Machine-learning estimates, not calculations

Within ML-r²SCAN+rVV10, Sr2TiO4(001) with a Pb(111) overlayer (remark: this method failed a lab check: a work of adhesion's change between two substrates) is found to have a work of separation of 0.54 J/m².
Within ML-r²SCAN+rVV10, a Mo(110) (Im-3m)/CdZnTe2(100) (P-4m2) [zincblende (110)] junction (remark: this method failed a lab check: work of separation) is found to have a work of separation of 2.02 J/m².
Pd-terminated PdCoO2(0001) with an Al3Sc(111) overlayer was studied in ML-r²SCAN+rVV10 (remark: this method has passed no lab check, and failed one on pairs that react), where its work of separation equals 5.17 J/m².
a PtAl(110) (P213)/Rh(111) (Fm-3m) junction was studied in ML-r²SCAN+rVV10, where its work of separation equals 3.83 J/m².